## TiC(100) (Fm3̄m) on top of AgIn₅Se₈(001) (P4̄2m)
ML-r2SCAN+rVV10 with HSE06 band edges results
remark: this method failed a lab check
electron barrier: 0.04 eV

## ZrMo₂(110) (Fd3̄m) on top of InOF(100) (Fddd)
ML-r2SCAN+rVV10 with HSE06 band edges results
remark: this method failed a lab check
electron barrier: -0.48 eV

## InTe(100) (Fm3̄m) on top of HgF₂(110) (Fm3̄m)
ML-r2SCAN+rVV10 with HSE06 band edges results
remark: this method failed a lab check
electron barrier: -0.19 eV

## Ag(111) (Fm3̄m) on top of AgCuS(100) (Cmcm)
ML-r2SCAN+rVV10 with HSE06 band edges results
remark: this method failed a lab check
electron barrier: 0.63 eV